1. LiPuW2O8 (space group I-4, tetragonal): ML-r2SCAN+U predicted VBM–CBM gap 1.6 eV
2. Mn2PdSn4 (space group I4/mmm, tetragonal): ML-r2SCAN predicted VBM–CBM gap 0.0 eV